Rough figures, taken from calculations and perturbed at random

formula  symmetry  case  method  remark  result
monoclinic ZrO$_2$  -  Cl–Sc complex (Cl$_{O}$–Sc$_{Zr}$)  approximate HSE06  the host may rearrange around Cl_O–Sc_Zr(+4); the host may rearrange around Cl_O(+3); the host may rearrange around Sc_Zr(+1)  binding energy of the complex ((Cl$_{O}$–Sc$_{Zr}$)$^{4+}$ formed from Cl$_{O}^{3+}$ + Sc$_{Zr}^{+}$, positive = bound) 1.31 eV
wurtzite GaN  P6$_3$mc  C–Zn complex (C$_{N}$–Zn$_{Ga}$)  approximate HSE06  -  binding energy of the complex (neutral pair from neutral constituents, positive = bound) 1 eV
β-Si3N4  P63/m  Si on N's site next to Si on N's site  approximate HSE06  -  charge-state transition level (2+/0) referenced to the VBM 1.8 eV
cubic Sc$_2$O$_3$  Ia-3  F–vacancy complex (F$_{O}$–V$_{Sc}$)  approximate HSE06  the host may rearrange around F_O–v_Sc(+1)  binding energy of the complex ((F$_{O}$–V$_{Sc}$)$^{+}$ formed from F$_{O}^{+}$ + V$_{Sc}^{0}$, positive = bound) 0.91 eV
bixbyite Y$_2$O$_3$  -  Hf–Hf complex (Hf$_{Y}$–Hf$_{Y}$)  approximate HSE06  -  binding energy of the complex ((Hf$_{Y}$–Hf$_{Y}$)$^{2+}$ formed from Hf$_{Y}^{+}$ + Hf$_{Y}^{+}$, positive = bound) -0.68 eV
zincite (ZnO)  -  Na–Zn complex (Na$_{Zn}$–Zn$_{i}$)  approximate HSE06  Na_Zn–Zn_i(+1) has rearranged away from the named sites; a level of Na_Zn may be missing  binding energy of the complex (Fermi energy at mid-gap, positive = bound) 2.57 eV
4H-SiC  -  Ti–C complex (Ti$_{Si}$–C$_{i}$)  approximate HSE06  -  charge-state transition level (-/2-) under the CBM 1.15 eV
zinc-blende SiGe  F-43m  vacancy of Ge next to a vacancy of Si, an ordered alloy  approximate HSE06  v_Ge–v_Si(0) can rearrange into a lower defect; v_Ge–v_Si can rearrange into a lower defect  charge-state transition level (+/0) referenced to the VBM 0.57 eV
hexagonal La$_2$O$_3$  -  migration of the In$_{La}$–V$_{La}$ pair, charge state -3  approximate HSE06  -  migration energy in the (0 0 1) plane 1.58 eV
anatase TiO$_2$  -  Al–Nb complex (Al$_{Ti}$–Nb$_{Ti}$)  approximate HSE06  -  binding energy of the complex (Fermi energy at mid-gap, positive = bound) -0.32 eV
theta-Al2O3  C2/m  Hf on Al's site next to Si on Al's site  approximate HSE06  -  binding energy of the complex (Fermi energy at the valence band edge, positive = bound) -0.44 eV
zinc-blende GaAs  F-43m  Zn on Ga's site next to a vacancy of As  approximate HSE06  -  charge-state transition level (2+/0) under the CBM 0.57 eV
BN  F-43m  C on B's site next to S on N's site  approximate HSE06  C_B–S_N can rearrange into a lower defect  binding energy of the complex (Fermi energy at mid-gap, positive = bound) -0.7 eV
zinc blende ZnS  F-43m  vacancy–vacancy complex (V$_{S}$–V$_{Zn}$)  approximate HSE06  -  binding energy of the complex (neutral pair from neutral constituents, positive = bound) 4.2 eV
m-HfO$_2$  -  Ca–Y complex (Ca$_{Hf}$–Y$_{Hf}$)  approximate HSE06  the host may rearrange around Ca_Hf–Y_Hf(0); the host may rearrange around Ca_Hf(0); the host may rearrange around Y_Hf(+1)  binding energy of the complex (Fermi level at the host's own trapped hole's level, positive = bound) 0.6 eV
β-Ga$_2$O$_3$  C2/m  In–Zn complex (In$_{Ga}$–Zn$_{Ga}$)  approximate HSE06  -  charge-state transition level (0/-) referenced to the VBM 1.1 eV